Every entry in this file is a machine-learned estimate of what the listed functional would return, not a calculated or measured result. Some random noise has been added.

The ML-HSE functional places the overall cluster binding energy (all species neutral, positive when more stable than the fully separated parts) for a vacancy whose nearest neighbours include two Al and one As in Ge at about 2.4 eV.
With ML-HSE, the binding energy of the complex (neutral pair from neutral constituents, energy cost of separating the pair) for a Li–Co defect pair (Li$_{Zn}$–Co$_{i}$) in zincblende ZnS (F-43m, #216) is about 3.10 eV.
We report the ML-r²SCAN minimum segregation energy (interface minus semiconductor interior, at the most favourable site) for interstitial H at the interface of Ni (fcc) on Si(001) (remark: an idealized interface) as -1.2 eV.
As for Bi(0001) on fluorite-structured NiSi2(110) with an amount of H equivalent to 1.29 ML between them (remark: this method has passed no lab check, and failed one on pairs that react), the film-substrate work of separation (including relaxation, with the impurity remaining on the surface where it is more stable) with ML-r2SCAN+rVV10 comes out at 0.5 J/m2.
In the ML-r²SCAN description of substitutional Al on the Si site at an interface site in the a-Dy2O3/SiGe(001) stack (remark: an idealized interface; a learned potential made the glass), the minimum segregation energy (interface minus semiconductor interior, at the most favourable site) is about -0.5 eV.
The ML-r2SCAN+rVV10 prediction for the relaxed adhesion energy (work per area to split the interface, minimized over which surface keeps the impurity) of Nb(110) in contact with HfO2(-111) (baddeleyite type) across an interface containing C at a dose of 3.4e14 cm^-2 (remark: this method failed a lab check: a work of adhesion's change between two substrates) is about 2.1 J/m2.
With the ML-HSE functional, the binding energy (cost of moving the two defects far apart, all species neutral) for one P atom in place of a host Se atom next to an added Zn atom on top of the layer in 1L-MoSe2 works out to 2.3 eV.
If ML-HSE is used for Ag_{i}-B_{Si} in zinc-blende SiGe (an ordered alloy), the resulting complex binding energy (neutral defects, positive if bound) is about 0.64 eV.
The entry for the In-on-Si substitution at the interface of Si(001) with an overlayer of RhGe (remark: an idealized interface) records the ML-r²SCAN interface segregation energy (lowest-energy interface site minus semiconductor bulk site) as -1.61 eV.
The ML-r2SCAN+rVV10 interfacial work of separation for the Au(001)/bixbyite-structured Sc2O3(110) boundary decorated with 7.3e14 atoms/cm² of O (remark: this method failed a lab check: a work of adhesion's change between two substrates) is 1.5 J/m2.
The E_b for neutral defects (isolated defects minus complex) for interstitial Nb next to interstitial Ti in diamond-cubic Ge (Fd-3m), according to ML-HSE, is 1.3 eV.
Based on ML-HSE, the pair binding energy for neutral defects (> 0 is attractive) for the Fe–O complex (Fe_i–O_As) in cubic BAs is estimated at 2.30 eV.
For a single N interstitial trapped by a vacant site bordered by three In in substitutional positions in Ge (germanium) (remark: all defects neutral), ML-HSE gives the interstitial trapping energy as 3.79 eV.
Q: What is the ML-r²SCAN interfacial work of separation for a layer of W(110) on a substrate of fluorite-structured ThO2(111) with H at 0.20 monolayer coverage sandwiched between them (remark: not checked against measurements)? A: 0.8 J/m2.
For the complex formed when the Ti interstitial joins a vacancy with four P on neighbouring lattice sites in diamond cubic silicon (Fd$\bar{3}$m, cubic), the capture energy (drop in energy on adding one neutral interstitial to the neutral cluster) at the ML-HSE level of theory is about 2.1 eV.
